Estimates, from a fitted model

"WNa3O3F3","ML-estimated enthalpy of formation ΔH_f","-2.6 eV/atom"
In Ag3La2RbS5 the ML-estimated volume per atom is 24 Å³ at room temperature.
Update: N10H6WBr ML-estimated volume per atom is 12.2 Å³.
The accepted ML-estimated θ_D of ZnBaPCl (P4/nmm, No. 129) is 238 K.